{"compound": "monoclinic Ge₅H₆N₆O₄", "space_group": "Pm", "method": "ML-r²SCAN+rVV10 shifted to the HSE06 gap", "direct absorption at 589 nm [per μm]": 0}
{"compound": "monoclinic C₁₉H₁₃Br₂I₃O₂", "space_group": "C2/c", "method": "ML-r²SCAN+rVV10 shifted to the HSE06 gap", "direct absorption at 589 nm [per μm]": 0}
{"compound": "tetragonal Rb₄Mg₃Cl₁₀", "space_group": "I4/mmm", "method": "ML-r²SCAN+rVV10 shifted to the HSE06 gap", "direct absorption at 589 nm [per μm]": 0}
{"compound": "rhombohedral Rb₃La₃PuS₈", "space_group": "R3̄m", "method": "ML-r²SCAN+rVV10 shifted to the HSE06 gap", "direct absorption at 589 nm [per μm]": 0}
{"compound": "tetragonal Rb₂ZrGeCl₅F₅", "space_group": "P4/mmm", "method": "ML-r²SCAN+rVV10 shifted to the HSE06 gap", "direct absorption at 589 nm [per μm]": 0}
{"compound": "orthorhombic Sr₄Se₃O", "space_group": "Imm2", "method": "ML-r²SCAN+rVV10 shifted to the HSE06 gap", "direct absorption at 589 nm [per μm]": 0}
{"compound": "triclinic Na₂Tl₂CoRhF₁₂", "space_group": "P1̄", "method": "ML-r²SCAN+rVV10 shifted to the HSE06 gap", "direct absorption at 589 nm [per μm]": 7}
{"compound": "Cd4GeSe6", "space_group": "Cc", "method": "ML-r²SCAN+rVV10 shifted to the HSE06 gap", "direct absorption at 589 nm [per μm]": 3}
{"compound": "tetragonal K₂Mg₂BiSb", "space_group": "P4mm", "method": "ML-r²SCAN shifted to the HSE06 gap with spin–orbit coupling", "direct absorption at 589 nm [per μm]": 7}
{"compound": "cubic Ra₃Ba₁₃O₁₆", "space_group": "Im3̄m", "method": "ML-r²SCAN shifted to the HSE06 gap", "direct absorption at 589 nm [per μm]": 0}
{"compound": "cubic SrPaF₆", "space_group": "Fm3̄m", "method": "ML-r²SCAN shifted to the HSE06 gap", "direct absorption at 589 nm [per μm]": 0}
{"compound": "monoclinic Rb₂UF₂Cl₄", "space_group": "C2/m", "method": "ML-r²SCAN+U shifted to the HSE06 gap", "direct absorption at 589 nm [per μm]": 0}
{"compound": "rhombohedral GdHBrF", "space_group": "R3̄m", "method": "ML-r²SCAN+rVV10 shifted to the HSE06 gap", "direct absorption at 589 nm [per μm]": 0}
{"compound": "monoclinic bismuth stannate", "space_group": "P2₁", "method": "ML-r²SCAN shifted to the HSE06 gap", "direct absorption at 589 nm [per μm]": 0}
{"compound": "orthorhombic Rb₂MnSe₂", "space_group": "Ibam", "method": "ML-r²SCAN+rVV10 shifted to the HSE06 gap", "direct absorption at 589 nm [per μm]": 0}
{"compound": "MgCa2H6", "space_group": "Immm", "method": "ML-r²SCAN shifted to the HSE06 gap", "direct absorption at 589 nm [per μm]": 0}
{"compound": "monoclinic CH₄NaO₇P₂Sm", "space_group": "P2₁/c", "method": "ML-r²SCAN+rVV10 shifted to the HSE06 gap", "direct absorption at 589 nm [per μm]": 0}
{"compound": "monoclinic Cd₂CoPbBr₄Cl₆", "space_group": "C2", "method": "ML-r²SCAN+U+rVV10 shifted to the HSE06 gap", "direct absorption at 589 nm [per μm]": 1}
{"compound": "Na2CeVCl8", "space_group": "P63/m", "method": "ML-r²SCAN+U+rVV10 shifted to the HSE06 gap", "direct absorption at 589 nm [per μm]": 0}
{"compound": "Be9SbAs2P3", "space_group": "P-1", "method": "ML-r²SCAN+rVV10 shifted to the HSE06 gap", "direct absorption at 589 nm [per μm]": 1}
{"compound": "Zn2CoSbO6", "space_group": "P21/c", "method": "ML-r²SCAN+U shifted to the HSE06 gap", "direct absorption at 589 nm [per μm]": 0}
{"compound": "RbCo(SeO4)2", "space_group": "P-1", "method": "ML-r²SCAN shifted to the HSE06 gap", "direct absorption at 589 nm [per μm]": 0}
{"compound": "rhombohedral CdReF₆", "space_group": "R3̄", "method": "ML-r²SCAN shifted to the HSE06 gap", "direct absorption at 589 nm [per μm]": 0}
{"compound": "monoclinic Li₃Sr₂TaO₆", "space_group": "C2/m", "method": "ML-r²SCAN shifted to the HSE06 gap", "direct absorption at 589 nm [per μm]": 0}
{"compound": "triclinic In₂GaAlP₄", "space_group": "P1", "method": "ML-r²SCAN shifted to the HSE06 gap", "direct absorption at 589 nm [per μm]": 0}
{"compound": "CoGeAsO6", "space_group": "C2/c", "method": "ML-r²SCAN+U shifted to the HSE06 gap", "direct absorption at 589 nm [per μm]": 0}
{"compound": "orthorhombic Li₆Sr₃Ta₂O₁₁", "space_group": "Pmma", "method": "ML-r²SCAN shifted to the HSE06 gap", "direct absorption at 589 nm [per μm]": 0}
{"compound": "ThZrH8", "space_group": "Pca21", "method": "ML-r²SCAN shifted to the HSE06 gap", "direct absorption at 589 nm [per μm]": 0}
{"compound": "monoclinic BaLaBSe₄", "space_group": "P2₁/m", "method": "ML-r²SCAN+rVV10 shifted to the HSE06 gap", "direct absorption at 589 nm [per μm]": 0}
{"compound": "orthorhombic SnNbF₆", "space_group": "Cmce", "method": "ML-r²SCAN+rVV10 shifted to the HSE06 gap", "direct absorption at 589 nm [per μm]": 0}
{"compound": "triclinic C₆H₁₄CuN₄O₁₂", "space_group": "P1̄", "method": "ML-r²SCAN+rVV10 shifted to the HSE06 gap", "direct absorption at 589 nm [per μm]": 0}
{"compound": "BeAg2HfF8", "space_group": "Pmmm", "method": "ML-r²SCAN shifted to the HSE06 gap", "direct absorption at 589 nm [per μm]": 0}